{"formula": "a-SiMgTiON (23 at.% Si, 16 at.% Mg, 2.1 at.% Ti, 44.1 at.% O and 14.7 at.% N)", "xc": "an ML model of a learned potential", "ρ_mass [g/cm^3]": 2.74}
{"formula": "a-As–Te–Se (20 at.% As, 26 at.% Te and 54 at.% Se)", "xc": "an ML model of a learned potential", "ρ_mass [g/cm^3]": 4.70}